ML-r2SCAN+D3 predicts that amorphous Ge10Te9Se60S21 (at.%) (remark: a learned potential made the glass) has a formation energy E_f of 0.00 eV per atom.
ML-r2SCAN+rVV10 gives the ML MoSSe (S side down)/Sb (01-12) interface a work of separation without relaxation of 0.37 J m-2.